Th4ErRb3Se13 (space group Pmc2_1); ML-DFT (r2SCAN) (remark: 4f levels left out); predicted bandgap 0.92 eV
Gd2Fe8Co9Ru (space group R3m); ML-DFT (r2SCAN); predicted bandgap 0.00 eV
Ca2SeCl2 (space group P-3m1); ML-DFT (r2SCAN); predicted bandgap 3.88 eV
Gd2V2O7 (space group P-1); ML-r2SCAN+U; predicted bandgap 0.85 eV
ZrSe4 (space group P4/mcc); ML-r2SCAN+rVV10; predicted bandgap 0.00 eV
SrSb6 (space group C2/m); ML-r2SCAN+rVV10; predicted bandgap 0.00 eV
GaRuSb (space group F-43m); ML-DFT (r2SCAN); predicted bandgap 0.00 eV
CuRh3Ca2 (space group R-3m); ML-DFT (r2SCAN); predicted bandgap 0.00 eV